# A fitted model's guesses for known or invented materials (not simulated directly)

ML-r²SCAN+rVV10 run on Mo3Sb [Pm-3n, no. 223], (310) slab finished: γ_surf = 2.45 J/m^2
ML-r²SCAN run on Mg2C3 [Pnnm], (021) surface, from the bulk band edges finished: ionisation energy = 3.90 eV
ML-r²SCAN+rVV10 with HSE06 band edges run on CuMnAs(001) (P4/nmm)/RuAs2(101) (Pnnm) contact (remark: this method failed a lab check) finished: φ_Bn = 0.49 eV
ML-r²SCAN with HSE06 band edges run on GdB6 contact on β-Ga2O3(001) (remark: this method failed a lab check; 4f levels left out) finished: φ_Bn = -0.08 eV
ML-r²SCAN+rVV10 with HSE06 band edges run on Pd7Se4(010) (P2_12_12)/SnO2(110) (P4_2/mnm) contact (remark: this method failed a lab check) finished: φ_Bn = -0.06 eV
ML-HSE06 run on CdNa2Se2O8 [C2/c, no. 15] finished: estimated VBM–CBM gap = 4.83 eV
ML-r²SCAN+rVV10 with HSE06 band edges run on Si12H12CdCl2N2O2 [P-1], Cd vacancy (remark: further charges may be stable) finished: (+/0) charge transition level above the VBM = 0.52 eV
ML-r²SCAN run on KYP2O7 [P2_1/c, no. 14] finished: shear modulus = 22.6 GPa
ML-r²SCAN run on glassy aluminum niobium tungsten oxide (Nb/(Al+Nb+W) = 0.1, W/(Al+Nb+W) = 0.1) (remark: a learned potential made the glass) finished: total dielectric constant (electronic + ionic) = 10.1
ML-r²SCAN with HSE06 band edges run on Ba4Hf3O10 [I4/mmm, no. 139], niobium-on-hafnium substitution (NbHf) (remark: further charges may be stable) finished: (0/-) charge transition level above the VBM = 4.47 eV
ML-HSE06 run on Ba3Fe2O5 [Immm, no. 71], (001) slab, from the bulk band edges finished: ionisation energy = 2.62 eV
ML-r²SCAN+rVV10 run on glassy boron silicon oxide (Si/(B+Si) = 0.17) (remark: a learned potential made the glass) finished: mass density (ρ) = 2.05 g/cm^3
ML-r²SCAN+rVV10 run on SrPd2(100) (Fd-3m) on top of Co2AlSi2(0001) (P-3m1) (remark: this method failed a lab check) finished: work of separation = 2.64 J/m^2
ML-r²SCAN run on YPSi [P-6m2, no. 187], (21-30) slab finished: electron work function = 3.78 eV
ML-HSE06+SOC run on junction between GaAs and Al0.8125Ga0.1875Sb on a (110) GaAs substrate (remark: this method failed a lab check) finished: valence-band offset (GaAs minus Al0.8125Ga0.1875Sb) = -0.84 eV
ML-r²SCAN with hybrid band edges run on amorphous Ba0.7Sc0.3O1.15 on Ga2AsP (remark: a learned potential made the glass; this method failed a lab check) finished: conduction band offset (Ba0.7Sc0.3O1.15 minus Ga2AsP) = 1.07 eV
ML-r²SCAN with HSE06's shift run on amorphous Hf53Ta25Ge22 oxide (remark: a learned potential made the glass; this method failed a lab check) finished: estimated Tauc gap = 5.04 eV
ML-r²SCAN run on ZrRu2 [P63/mmc], (11-20) surface finished: γ_surf = 2.50 J/m^2
ML-r²SCAN run on CdAlAsSe [Pmn2_1, no. 31] finished: estimated VBM–CBM gap = 1.62 eV
ML-HSE06 run on SiAsS [P-1, no. 2], (011) slab, from the bulk band edges finished: ionisation energy = 5.87 eV
ML-r²SCAN run on LaAl3 [P-4, no. 81] (remark: without LO-TO splitting) finished: ω_max(Γ) = 336 cm⁻¹
ML-r²SCAN with HSE06's shift run on glassy Sb–P–Te–S (5 at.% Sb, 13 at.% P, 41 at.% Te and 41 at.% S) (remark: a learned potential made the glass; this method failed a lab check) finished: estimated Tauc gap = 0.85 eV
ML-r²SCAN+rVV10 with HSE06 band edges run on CuPd(110) on LaAlO3(11−20) (rhombohedral perovskite structure) finished: φ_Bn = 1.96 eV
ML-r²SCANh run on K2CdSiS4 [I-42m, no. 121] (remark: without LO-TO splitting) finished: ω_max(Γ) = 526 cm⁻¹